Rb2Si2GeP3 (C2/m); ML-r2SCAN + SOC; conduction spin splitting: 0.0 meV
monoclinic zinc indium oxide (Zn3In2O6) (P21/m, no. 11); ML-r2SCAN + SOC; conduction spin splitting: 0.0 meV
triclinic K3Nb3O6(AlO3)2 (P1, no. 1); ML-r2SCAN + SOC; conduction spin splitting: 0.0 meV
monoclinic C7H12N4O5 (P21, no. 4); ML-r2SCAN + SOC; conduction spin splitting: 0.0 meV
Rb2UO4 (I4/mmm); ML-r2SCAN + SOC; conduction spin splitting: 0.0 meV
Rb4Ca3Ag2Bi4 (P212121); ML-r2SCAN + SOC; conduction spin splitting: 0.4 meV
Ca4Sb2Se (I4/mmm); ML-r2SCAN + SOC; conduction spin splitting: 0.0 meV
orthorhombic uranium tin selenide (USn2Se4) (Pbam, no. 55); ML-r2SCAN + SOC; conduction spin splitting: 0.0 meV
monoclinic BSBr (P21/c, no. 14); ML-r2SCAN + SOC; conduction spin splitting: 0.0 meV
hexagonal AlSeBr (P63mc, no. 186); ML-r2SCAN + SOC; conduction spin splitting: 0.0 meV
Sr3MgI8 (C222); ML-r2SCAN + SOC; conduction spin splitting: 0.0 meV
orthorhombic C12H8N2O4Hg (Fdd2, no. 43); ML-r2SCAN + SOC; conduction spin splitting: 0.0 meV
B32H36N2 (P-1); ML-r2SCAN + SOC; conduction spin splitting: 0.0 meV
triclinic K4Th3InCuAs6 (P1, no. 1); ML-r2SCAN + SOC; conduction spin splitting: 5.1 meV
rhombohedral EuAl2As2O7 (R32, no. 155); ML-r2SCAN + SOC; conduction spin splitting: 4.6 meV
monoclinic C11H10I2O3 (P21, no. 4); ML-r2SCAN + SOC; conduction spin splitting: 0.6 meV
cubic lead protactinium fluoride (PbPaF6) (Fm-3m, no. 225); ML-r2SCAN + SOC; conduction spin splitting: 0.0 meV
triclinic actinium lanthanum molybdenum oxide (AcLaMoO6) (P-1, no. 2); ML-r2SCAN + SOC; conduction spin splitting: 0.0 meV
rhombohedral sodium hafnium chloride (Na2HfCl6) (R-3, no. 148); ML-r2SCAN + SOC; conduction spin splitting: 0.0 meV
Li8SnP4 (Fd-3m); ML-r2SCAN + SOC; conduction spin splitting: 0.0 meV
AlTlSeS (P212121); ML-r2SCAN + SOC; conduction spin splitting: 59.9 meV
tetragonal Mn4AlSe2S4Cl (I-42m, no. 121); ML-r2SCAN + SOC; conduction spin splitting: 0.0 meV
triclinic C3H6F3O3STe2 (P-1, no. 2); ML-r2SCAN + SOC; conduction spin splitting: 0.0 meV
monoclinic cesium silver beryllium fluoride (CsAgBe2F6) (C2/c, no. 15); ML-r2SCAN + SOC; conduction spin splitting: 0.0 meV
LaRhF7 (P21/c); ML-r2SCAN + SOC; conduction spin splitting: 0.0 meV
PrCuS2 (P21/c); ML-r2SCAN + SOC; conduction spin splitting: 0.0 meV
hexagonal potassium lithium mercury bromide (KLiHg2Br6) (P63/mmc, no. 194); ML-r2SCAN + SOC; conduction spin splitting: 0.0 meV
tetragonal PrLuO2I2 (P4mm, no. 99); ML-r2SCAN + SOC; conduction spin splitting: 3.2 meV
triclinic Ge15H16N2O3S (P-1, no. 2); ML-r2SCAN + SOC; conduction spin splitting: 0.0 meV
monoclinic Ta2ZnGeTeO3 (Cm, no. 8); ML-r2SCAN + SOC; conduction spin splitting: 24.9 meV
triclinic C15H10FeClF2N2 (P-1, no. 2); ML-r2SCAN + SOC; conduction spin splitting: 0.0 meV
C8H20NiO4V2S4 (P21/c); ML-r2SCAN + SOC; conduction spin splitting: 0.0 meV